Machine-learning estimates, not calculations

## trigonal IrGe₄(0001) on top of hexagonal LaZn₅(0001)
surrogate r2SCAN+rVV10 results
work of separation (WoS): 2.41 J m⁻²

## tetragonal KAlF₄(001) on top of cubic CaF₂(110)
surrogate r2SCAN+rVV10 results
work of separation (WoS): 0.23 J m⁻²